Estimates from a network trained on simulations for materials that may not exist (not calculations)

ML-r2SCAN+U predicts that FeGeP2O8 [P2_1/m] (at 300 K) has a median speed (heat carriers) of 3.3 km/s.